Surrogate-model predictions

1. delafossite-structured PdCoO2(01−12) covered by Ni(111): ML-estimated r2SCAN+rVV10 (remark: this method has passed no lab check, and failed one on pairs that react) work of separation 2.7 J m⁻²
2. Fd-3m YPt2(110) on Fm-3m PbTe(100): ML-estimated r2SCAN+rVV10 (remark: this method failed a lab check: work of separation) work of separation 1.4 J m⁻²
3. Pa-3 CuS2(100)/Pnnm FeP2(101) junction: ML-estimated r2SCAN+rVV10 (remark: this method failed a lab check: work of separation) work of separation 1.8 J m⁻²
4. Im-3m V(110)/Pm-3m FeNi3(111) junction: ML-estimated r2SCAN+rVV10 work of separation 5.5 J m⁻²